Machine-learning estimates, not calculations

Within estimated hybrid DFT (HSE06), Va_{W}-Mn_{i} in 2H-tungsten(IV) sulfide (P63/mmc, no. 194) (remark: shallow levels aren't counted) is found to have a charge-state transition level (+/0) referenced to the VBM of 0.22 eV. Within ML-predicted hybrid DFT (HSE06), Cl_{C}-Pd_{Si} in 4H-carborundum (remark: shallow levels aren't counted) is found to have a charge-state transition level (0/-) referenced to the VBM of 2.77 eV. Na_{Ge}-Ni_{i} in hexagonal germanium(IV) oxide was studied in ML-hybrid DFT (HSE06) (remark: shallow levels aren't counted), where its charge-state transition level (+/0) referenced to the VBM equals 1.93 eV. Within ML-predicted hybrid DFT (HSE06), Hf_{Zr}-Mn_{Hf} in hafnium zirconate (Pc, no. 7) (compositionally ordered alloy) (remark: shallow levels aren't counted) is found to have a charge-state transition level (3-/4-) referenced to the VBM of 5.56 eV. Sn_{Al}-Zn_{Al} in sapphire (aluminum(III) oxide) was studied in ML-predicted hybrid DFT (HSE06) (remark: shallow levels aren't counted), where its charge-state transition level (+/0) referenced to the VBM equals 0.5 eV. Within ML-hybrid DFT (HSE06), Re_{Si}-C_{i} in elemental silicon (remark: shallow levels aren't counted) is found to have a charge-state transition level (2+/+) referenced to the VBM of 0.21 eV. F_{Se}-P_{Zn} in zinc monoselenide was studied in estimated hybrid DFT (HSE06) (remark: shallow levels aren't counted), where its charge-state transition level (2+/0) referenced to the VBM equals 1.21 eV. Within estimated hybrid DFT (HSE06), Al on Hf's site next to Cu on Hf's site in monoclinic HfO2 (P21/c) (remark: shallow levels aren't counted) is found to have a charge-state transition level (+/0) referenced to the VBM of 0.45 eV.